# Values estimated by a neural network for known or invented materials (not simulated directly)

Bi2Ti4O11 (space group C2/c) was studied in ML-DFT (r2SCAN) (remark: without LO-TO splitting), where its ω_max(Γ) equals 865 cm⁻¹. Within ML-r2SCAN+rVV10, Cs2PbC14Bi6 (space group P6/m) is found to have a formation enthalpy of -0.03 eV per atom. a-Ta–Si–Y–O (14.9 at.% Ta, 11.4 at.% Si, 5.4 at.% Y and 68.3 at.% O) was studied in ML-hybrid DFT (HSE06) (remark: a learned potential made the glass), where its estimated gap with tail states equals 4.99 eV. BaRhCo (space group Imma) was studied in ML-r2SCAN+rVV10, where its estimated VBM–CBM gap equals 0.00 eV. Within ML-r2SCAN with HSE06 band edges, ZrGa on AlGaN2(10-10) (remark: this method failed a lab check) is found to have a Schottky barrier Φn of 1.69 eV. The neutral V_O defect in Ba3Nb2O8 (space group R-3m) (O-rich) was studied in ML-r2SCAN+U, where its formation energy E_f equals 5.88 eV. Within ML-HSE06+SOC, the Cd0.6875Zn0.3125Se–Al0.125In0.875As heterointerface on InP(001) (remark: this method failed a lab check) is found to have a valence band offset Ev(Zn0.3125Cd0.6875Se) − Ev(In0.875Al0.125As) of -0.82 eV. Ba2PrInTe5 (space group Cmc21) was studied in ML-r2SCAN+rVV10, where its electron band mass equals 0.259 m_0. Within ML-DFT (r2SCAN), the neutral V_N defect in Th3Ta15Bi2N11 (space group Cmcm) (N-rich) is found to have a formation energy E_f of 2.67 eV. Hg3(BS3)2 (space group R-3c) was studied in ML-r2SCAN+rVV10, where its bulk modulus B0 equals 26.3 GPa. BaSr3Ti4O12 (space group I4mm) was studied in ML-HSE06, on the structure from r2SCANh, where its ion-clamped dielectric constant from the HSE06 hybrid functional equals 5.01. TlCuWO6 (space group P-31c) was studied in ML-r2SCAN and HSE06, where its low-frequency dielectric constant equals 36.1.